Machine-learning estimates, not calculations

crystal, symmetry, case, method, remark, result
zinc-blende GaSb, F-43m, La atom occupying a Ga site next to Zr substituting for Ga, surrogate HSE06, -, binding energy (positive if they attract) (La_Ga(0) + Zr_Ga(+1) → La_Ga–Zr_Ga(+1)) 0.03 eV
β-Si3N4, -, B on Si's site next to C on Si's site, ML-estimated HSE06, -, stabilization energy of the pair in B_Si(-1) + C_Si(-1) → B_Si–C_Si(-2) -0.15 eV
litharge-type SnO, -, "As on interstitial sites, q = +3", surrogate HSE06, -, hopping barrier for long-range diffusion 1.16 eV
bixbyite In2O3, Ia-3, V_O-Mn_i pair, ML-estimated HSE06, shallow levels aren't counted, transition level above valence band (+3/+2) 1.67 eV
BeO, P63mc, "Sb atom at an interstitial site in the +5 charge state, wurtzite", ML-predicted HSE06, -, migration barrier 3.98 eV
4H-SiC, -, Au_Si substitution next to F in place of one C atom, estimated HSE06, -, "energy lowering upon pairing, Au_Si(-3) + F_C(+1) → Au_Si–F_C(-2) 3.44 eV"
silicon, -, first-neighbour pair formed by Te occupying one Si site and one Ag atom in place of a host Si atom, surrogate HSE06, -, binding energy of the complex formed via Ag_Si(-1) + Te_Si(+1) → Ag_Si–Te_Si(0) 2.06 eV
alpha-Al2O3, R-3c, Zn at an Al site beside Lu on the Al site, surrogate HSE06, -, binding energy of the neutral pair 0.28 eV
"Hf0.5Zr0.5O2 in hafnia's polar orthorhombic form, with Hf and Zr in alternate (001) planes", -, missing Zr atom beside a Mg_Hf substitution, ML-predicted HSE06, -, binding energy (positive if they attract) (Mg_Hf(-2) + v_Zr(-4) → Mg_Hf–v_Zr(-6)) -0.91 eV
hafnon (HfSiO4), -, nearest-neighbor pair of a Mn_Si substitution and C in place of one O atom, estimated HSE06, -, "complex binding energy, C_O(-2) + Mn_Si(-3) → C_O–Mn_Si(-5) -1.87 eV"
Ge, Fd-3m, "interstitial Hf diffusion, diamond-cubic, charge +2", surrogate HSE06, -, migration barrier 1.51 eV
zinc-blende SiGe, -, "interstitial Cr next to interstitial O, an ordered alloy", ML-predicted HSE06, -, binding energy (positive if they attract) (Fermi level at the valence band's top) 0.53 eV
TaN, P-6m2, "Fe migration by the vacancy mechanism, WC-type, on Ta's site, paired with a vacancy of Ta", surrogate r2SCAN, -, diffusion barrier 3 eV
C, Fd-3m, "Sr migration by the vacancy mechanism, diamond-cubic, on C's site, paired with a vacancy of C, charge 0", surrogate HSE06, -, kinetic barrier to long-range diffusion 9.21 eV
tetragonal ZrO2, -, W interstitial carrying total charge 0, ML-r2SCAN, -, migration barrier 1.81 eV
zinc-blende GaP, -, tantalum on the gallium site paired with a H_i interstitial, ML-estimated HSE06, -, "energy lowering upon pairing, Ta_Ga(0) + H_i(-1) → Ta_Ga–H_i(-1) 0.67 eV"